Predictions of a model fitted to DFT for materials that may not exist (not first-principles results):

## zirconium digermanide (010) (Cmcm)/samarium oxysulfide (011̄1) (P3̄m1)
ML-r2SCAN+rVV10 with HSE06 band edges results
remark: this method failed a lab check; 4f levels left out
Ec − EF at the interface: 0.84 eV

## chromium tetraboride (001) (Pnnm)/GST124(0001) (R3̄m)
ML-r2SCAN+rVV10 with HSE06 band edges results
remark: this method failed a lab check
Ec − EF at the interface: -0.02 eV

## P63/mmc Zr(0001) on Imma Zn2SnO4(010) [spinel (110)]
ML-r2SCAN+rVV10 with HSE06 band edges results
remark: this method failed a lab check
Ec − EF at the interface: -0.18 eV

## chromium monoboride (021) (Cmcm)/SrN₂O₆(100) (Pa3̄)
ML-r2SCAN+rVV10 with HSE06 band edges results
remark: this method failed a lab check
Ec − EF at the interface: 1.23 eV

## nickel disilicide (110) (Fm3̄m)/zinc thioaluminate (110) (Fd3̄m)
ML-r2SCAN+rVV10 with HSE06 band edges results
remark: this method failed a lab check
Ec − EF at the interface: 0.99 eV

## vanadium(111) (Im3̄m)/gallium arsenate (0001) (P3₁21), lattice match 3
ML-r2SCAN+rVV10 with HSE06 band edges results
remark: this method failed a lab check
Ec − EF at the interface: 0.46 eV

## Pd₂₀Te₇(011̄2) (R3̄)/HgCdS₂(100) (P4̄m2) [zincblende (110)]
ML-r2SCAN+rVV10 with HSE06 band edges results
remark: this method failed a lab check
Ec − EF at the interface: -0.07 eV

## strontium(0001) (P6₃/mmc)/barium hydride bromide (001) (P4/nmm)
ML-r2SCAN+rVV10 with HSE06 band edges results
remark: this method failed a lab check
Ec − EF at the interface: 0.29 eV

## tungsten ditelluride (001) (Pmn2₁)/bismuth oxide (010) (P2₁/c)
ML-r2SCAN+rVV10 with HSE06 band edges results
remark: this method failed a lab check
Ec − EF at the interface: 1.83 eV

## LaRh₂(110) (Fd3̄m)/molybdenum diselenide (0001) (P6₃/mmc)
ML-r2SCAN+rVV10 with HSE06 band edges results
remark: this method failed a lab check
Ec − EF at the interface: 0.50 eV

## silver(100) (Fm3̄m)/aluminum antimonide (110) (F4̄3m)
ML-r2SCAN+rVV10 with HSE06 band edges results
remark: this method failed a lab check
Ec − EF at the interface: 1.03 eV

## niobium(110) (Im3̄m)/rubidium fluoride (100) (Fm3̄m)
ML-r2SCAN+rVV10 with HSE06 band edges results
remark: this method failed a lab check
Ec − EF at the interface: 0.97 eV

## platinum monogermanide (001) (Pnma)/magnesium stannide (110) (Fm3̄m)
ML-r2SCAN+rVV10 with HSE06 band edges results
remark: this method failed a lab check
Ec − EF at the interface: 0.12 eV

## Pd₃Sn(100) (Pm3̄m)/HZO(001) (P2₁) [ferroelectric hafnia (100)]
ML-r2SCAN+rVV10 with HSE06 band edges results
remark: this method failed a lab check
Ec − EF at the interface: 1.87 eV

## titanium disilicide (010) (Fddd)/indium fluoride (0001) (R3̄c)
ML-r2SCAN+rVV10 with HSE06 band edges results
remark: this method failed a lab check
Ec − EF at the interface: 0.38 eV

## Nb₃B₄(001) (Immm)/bismuth oxytelluride (103) (I4/mmm)
ML-r2SCAN+rVV10 with HSE06 band edges results
remark: this method failed a lab check
Ec − EF at the interface: -0.44 eV

## copper(100) (Fm3̄m)/silver selenate (001) (Fddd)
ML-r2SCAN+rVV10 with HSE06 band edges results
remark: this method failed a lab check
Ec − EF at the interface: 0.43 eV

## ruthenium diboride (110) (Pmmn)/aluminum fluoride (112̄0) (R3̄c)
ML-r2SCAN+rVV10 with HSE06 band edges results
remark: this method failed a lab check
Ec − EF at the interface: 3.52 eV

## pentatungsten trisilicide (101) (I4/mcm)/lanthanum disilicate (011) (P2₁/c)
ML-r2SCAN+rVV10 with HSE06 band edges results
remark: this method failed a lab check
Ec − EF at the interface: 3.31 eV

## hafnium carbide (100) (Fm3̄m)/zinc diselenide (100) (Pa3̄)
ML-r2SCAN+rVV10 with HSE06 band edges results
remark: this method failed a lab check
Ec − EF at the interface: 1.23 eV

## nickel germanide (001) (Pnma)/sodium bismuthate (0001) (R3̄)
ML-r2SCAN+rVV10 with HSE06 band edges results
remark: this method failed a lab check
Ec − EF at the interface: -0.70 eV

## zirconium carbide (100) (Fm3̄m)/InGaP₂(100) (P4̄m2) [zincblende (110)]
ML-r2SCAN+rVV10 with HSE06 band edges results
remark: this method failed a lab check
Ec − EF at the interface: 0.90 eV

## PtSb(101̄0) (P6₃/mmc)/Ba₂OTe(001) (P4/nmm)
ML-r2SCAN+rVV10 with HSE06 band edges results
remark: this method failed a lab check
Ec − EF at the interface: 1.29 eV

## tetrairon nitride (110) (Pm3̄m)/strontium stannate (001) (Pnma)
ML-r2SCAN+rVV10 with HSE06 band edges results
remark: this method failed a lab check
Ec − EF at the interface: 0.25 eV

## tantalum nitride (100) (Fm3̄m)/yttrium orthovanadate (110) (I4₁/amd)
ML-r2SCAN+rVV10 with HSE06 band edges results
remark: this method failed a lab check
Ec − EF at the interface: 0.39 eV

## tantalum(100) (Im3̄m)/gallium antimonide (110) (F4̄3m)
ML-r2SCAN+rVV10 with HSE06 band edges results
remark: this method failed a lab check
Ec − EF at the interface: 0.55 eV

## Pt₃Te₄(0001) (R3̄m)/Tl₃V₆O₁₁(112̄0) (P3̄m1)
ML-r2SCAN+rVV10 with HSE06 band edges results
remark: this method failed a lab check
Ec − EF at the interface: 0.82 eV

## rhenium(0001) (P6₃/mmc)/MgAl₂C₂(0001) (P3̄m1)
ML-r2SCAN+rVV10 with HSE06 band edges results
remark: this method failed a lab check
Ec − EF at the interface: 1.46 eV

## Fm-3m TiN(100) on P4/nmm WO3(001), fit 2
ML-r2SCAN+rVV10 with HSE06 band edges results
remark: this method failed a lab check
Ec − EF at the interface: -0.71 eV

## nickel(II) sulfide (101̄1) (R3m)/potassium antimonide (101̄0) (P6₃/mmc), lattice match 4
ML-r2SCAN+rVV10 with HSE06 band edges results
remark: this method failed a lab check
Ec − EF at the interface: 0.51 eV

## tantalum monoboride (010) (Cmcm)/BaMg₂Sb₂(0001) (P3̄m1)
ML-r2SCAN+rVV10 with HSE06 band edges results
remark: this method failed a lab check
Ec − EF at the interface: 0.15 eV

## Co₂AlSi₂(0001) (P3̄m1)/aluminum phosphide (110) (F4̄3m)
ML-r2SCAN+rVV10 with HSE06 band edges results
remark: this method failed a lab check
Ec − EF at the interface: 0.61 eV